Compound & Symmetry & System & Method & Surface energy [J/m²] \\
\hline
ordered CoGe$_{0.125}$Si$_{0.875}$ & P-1, No. 2 & (0 1 -1) face & ML-r²SCAN & 2.1 \\